Estimates from a network trained on simulations for possibly hypothetical materials:

We ran ML-PBEsol on RaCa3Fe4O4 (space group P3m1) and found that its ΔH_f is -1.51 eV/atom.
We ran ML-r2SCAN+U+rVV10 on Fe4U3Li5Cs3Br30 (space group C2) and found that its ΔH_f is -1.44 eV/atom.
When ordered Rb2Hg0.875Mg0.125F4 (space group P4/mmm) is calculated with ML-r2SCAN0, the ΔH_f is -2.54 eV/atom.
When TiTa2 (space group P-3m1) is calculated with ML-r2SCAN+rVV10, the ΔH_f is 0.06 eV/atom.
We ran ML-r²SCAN on Rh5Pd5MoNi4Zr (space group P4/mmm) and found that its ΔH_f is -0.18 eV/atom.
We ran ML-r²SCAN on Ga6CoFe5 (space group P2/m) and found that its ΔH_f is -0.08 eV/atom.
When Ba6Ru4Y (space group I-42m) is calculated with ML-r²SCAN, the ΔH_f is 0.14 eV/atom.
We ran ML-r²SCAN on GaYb2AsO6 (space group C2/m) and found that its ΔH_f is -2.42 eV/atom.